Within ML-r2SCAN meta-GGA, Al7In7Ga2Pd2 [I4/mcm] is found to have an estimated band gap Eg of 0.00 eV.

Mg2Pt2SbTe [P-4m2] was studied in ML-r2SCAN meta-GGA, where its estimated band gap Eg equals 0.00 eV.